film of a-Al0.8Ga0.2O1.5 on Si3Ge
functional: ML-r2SCAN with hybrid band edges
remark: a learned potential made the glass; this method failed a lab check
electron barrier: 1.21 eV

IrCuB in Fdd2, (010) surface
functional: an ML model of the study of adsorption in HSE06 (starting from r2SCAN's structures)
adsorption energy of S by HSE06: -1.66 eV

TiNbSn2 in No. 191, (11-22) surface plane
functional: ML-r2SCAN
work function: 4.22 eV

a-SnO2-ZnO-WO3-Ga2O3 (molar ratio 40.8:30.6:26.5:2)
functional: ML-r2SCAN+rVV10
remark: a learned potential made the glass
formation energy: -1.89 eV/atom

La17RuMo3O36 in No. 76
functional: ML-r2SCAN
formation energy: -3.33 eV/atom

spinel-like lithium cobaltate
functional: ML-r2SCAN
shear modulus: 106 GPa

Nb2NiTe6 (2L)
functional: ML-r2SCAN+rVV10
remark: this method failed a lab check
work of separation: 0.356 J/m²

amorphous Se oxynitride with 6% N
functional: ML-r2SCAN
remark: a learned potential made the glass
formation energy: -1.35 eV/atom

Sc2Ni4Zn3 in No. 64
functional: ML-r2SCAN
resistivity at 300 K: 29.1 μΩ cm

ZnSnAsP in No. 9
functional: ML-r2SCAN+rVV10
electron effective mass: 0.075 m_e

ScTi3N4 in No. 12, (31-1) surface plane
functional: ML-r2SCAN
work function: 2.47 eV

V2CrPd8 in No. 12
functional: ML-r2SCAN
mean linear thermal expansion at 300 K: 12.2 ppm/K

SrPd2Sn in No. 166, (0001) surface plane
functional: ML-PBEsol
work function: 1.90 eV

crystalline Ni3Nb gate on a-HfO2, with 4.5 O/nm² at the interface
functional: ML-r2SCAN
remark: a learned potential made the glass
unrelaxed work of separation: 3.45 J/m²

BaYZn3GaO7 in No. 186, (11-21) surface plane, from the bulk band edges
functional: ML-r2SCAN
ionization potential: 5.95 eV

scandium(III) oxide in No. 167, (01-12) surface plane
functional: ML-r2SCAN
ionization potential: 5.67 eV

a-Al0.72B0.23Zr0.05O1.05N0.31
functional: ML-r2SCAN with HSE06's shift
remark: a learned potential made the glass; this method failed a lab check
predicted Tauc gap: 4.80 eV

a-S67As11Si11Ga11
functional: an ML model of a learned potential
density: 2.44 g/cm³

K3MgMn2Cl9 in No. 14
functional: ML-r2SCAN+U+rVV10
electron effective mass: 8.3 m_e

ZnAlSbTe in No. 29
functional: ML-HSE06, on the structure from r2SCANh
electronic permittivity in HSE06: 8.6

Na2TiTl2O4 in No. 2
functional: ML-r2SCAN
static dielectric constant: 13.4

Im-3m Li(100) on Fd-3m YPt2(110)
functional: ML-r2SCAN+rVV10
remark: this method failed a lab check
work of separation: 2.39 J/m²

ZnxCd1−xSe (x = 0.0625)–CdxMg1−xSe (x = 0.375) heterointerface, pseudomorphic on InP(001)
functional: ML-HSE06 + SOC
remark: this method failed a lab check
electron barrier from the first layer into the second: 0.71 eV

Sb(01-12)/PtSe2 monolayer contact
functional: ML-r2SCAN+rVV10 with HSE06 band edges
remark: this method failed a lab check
electron barrier: 0.59 eV

Zr8V4Fe2Si3 in P63/mmc
functional: ML-r2SCAN
shear modulus: 64 GPa

Rb4B3Pb11I3O16 in P21/c
functional: ML-r2SCAN
hole mass: 2.76 m_e

Cs8PaO6 in No. 148, (21-31) surface plane
functional: ML-r2SCAN
work function: 1.80 eV

CoInGaO4 in No. 74
functional: ML-r2SCAN+U
hole mass: 2.99 m_e

Ag2SiO3(011)/InGaAs2(100) [zincblende (110)]
functional: ML-r2SCAN+rVV10
remark: this method failed a lab check
work of separation: 1.36 J/m²

bilayer ZrTiS4
functional: ML-r2SCAN+rVV10
remark: this method failed a lab check
work of separation: 0.296 J/m²

Pt in P63/mmc, dilute Zn solute
functional: ML-r2SCAN
heat of solution from its element: -1.47 eV

a-HfO2-ZrO2-La2O3-Sc2O3 (molar ratio 61.9:27.6:6.1:4.4)
functional: ML-r2SCAN with HSE06's shift
remark: a learned potential made the glass; this method failed a lab check
predicted Tauc gap: 5.33 eV